Calculated results with some random noise added

approximate HSE06 run on beta-Ga₂O₃, Zn-Ca pair (Zn(Ga)–Ca(Ga)) (remark: the host may rearrange around Ca_Ga–Zn_Ga(+1)) finished: (+1/0) charge transition level above the VBM = 0.06 eV
approximate HSE06 run on 2H-MoS2 (space group P63/mmc), Nb on Mo's site next to Se on S's site finished: complex binding energy (neutral pair from neutral constituents, positive = bound) = 1.02 eV
approximate HSE06 run on HfO2 (space group Pca21), C on O's site next to F on O's site finished: (+1/-1) charge transition level above the VBM = 3.28 eV
approximate HSE06 run on α-Al2O3 (space group R-3c), Ca on Al's site next to Ge on Al's site (remark: some electrons of Ca_Al–Ge_Al(-3) may be the host's own; some electrons of Ca_Al–Ge_Al(-4) may be the host's own) finished: (-3/-4) charge transition level above the VBM = 8.32 eV
approximate HSE06 run on diamond cubic Si, Na-Sn pair (Naᵢ–Sn(Si)) finished: complex binding energy (Fermi energy at mid-gap, positive = bound) = 0.1 eV
approximate HSE06 run on hexagonal BN, Ge interstitial migration, 2+ charge state finished: energy barrier for migration within the (0 0 1) plane = 0.18 eV
approximate HSE06 run on rutile GeO₂, vacancy-Ga pair (V(O)–Ga(Ge)) finished: complex binding energy (Ga(Ge)[-1] + V(O)[+2] ⇌ (Ga(Ge)–V(O))[+1], positive = bound) = 1.02 eV
approximate HSE06 run on zinc-blende GaAs (space group F-43m), vacancy of As next to interstitial H (remark: v_As–H_i can rearrange into a lower defect) finished: (+2/0) charge transition level above the VBM = 0.59 eV
approximate r2SCAN run on zinc-blende TeZn, Ru interstitial migration, neutral charge state, unpaired electrons: 2 (remark: The search reached its limit of time before it had tried every likely hop, so a lower path is likelier than usual) finished: three-dimensional migration energy = 1.24 eV
approximate HSE06 run on 4H-CSi (space group P6₃mc, no. 186), carbon divacancy (V(C)–V(C)) finished: complex binding energy (Fermi energy at the valence band edge, positive = bound) = -1.59 eV
approximate HSE06 run on monoclinic O₂Zr (space group P2₁/c, no. 14), Si substituting for Zr (Si(Zr)) (remark: some electrons of Si_Zr(-2) may be the host's own) finished: (-1/-2) charge transition level above the VBM = 4.98 eV
approximate HSE06 run on bixbyite In₂O₃ (space group Ia3̄, no. 206), F-C pair (F(O)–C(O)) finished: complex binding energy (C(O)[+2] + F(O)[+1] ⇌ (C(O)–F(O))[+3], positive = bound) = -0.46 eV
approximate HSE06 run on α-quartz O₂Si (space group P3₂21, no. 154), Zr-F pair (Zr(Si)–F(O)) finished: complex binding energy (F(O)[+1] + Zr(Si)[0] ⇌ (F(O)–Zr(Si))[+1], positive = bound) = 1.06 eV
approximate HSE06 run on sinoite (N₂OSi₂), B-B pair (B(Si)–B(Si)) (remark: the host may rearrange around B_Si–B_Si(+1)) finished: complex binding energy (B(Si)[0] + B(Si)[+1] ⇌ (B(Si)–B(Si))[+1], positive = bound) = 2 eV
approximate r2SCAN run on diamond-cubic Ge, N interstitial migration, 1- charge state (remark: At the lowest form or the saddle a carrier is only weakly bound, and spreads over much of the supercell) finished: three-dimensional migration energy = 0.74 eV
approximate HSE06 run on 3C-GaP, Te-Te pair (Te(P)–Te(P)) (remark: the host may rearrange around Te_P–Te_P(0)) finished: complex binding energy (Te(P)[+1] + Te(P)[+1] + 2 e⁻ ⇌ (Te(P)–Te(P))[0], positive = bound) = -0.16 eV